# Properties predicted by machine learning for known or invented materials (not first-principles results)

ML-r²SCAN+D4 run on SnSb4Te7 (space group P-3m1), (10-14) face finished: surface energy σ = 0.32 J m-2
ML-r²SCAN run on K2Na3HfI7O19 (space group P3m1) finished: ε_inf = 3.44
ML-r²SCAN+rVV10 with HSE06 band edges run on orthorhombic GeSe(100)/rhombohedral InSe(0001) heterointerface, lattice match 2 finished: valence band offset ΔE_v (positive if lower in InSe) = 0.76 eV
ML-DD-RSH-CAM with spin-orbit coupling run on Ca3Cd2Sb2Se2 (space group Pbca) finished: estimated E_gap = 1.25 eV
ML-r²SCAN+rVV10 run on amorphous P24Te76 (remark: a learned potential made the glass) finished: ρ = 5.23 g/cc
ML-HSE06+D3 run on YP (yttrium(III) phosphide) (space group P63mc) finished: static dielectric constant κ = 14.3
ML-r²SCAN+rVV10 run on a-Si0.52Zr0.48O2 (remark: a learned potential made the glass) finished: formation energy per atom (E_form) = -3.26 eV per atom
ML-r²SCAN run on Hf2Si3 (space group Pmmn) finished: K_0 = 143 GPa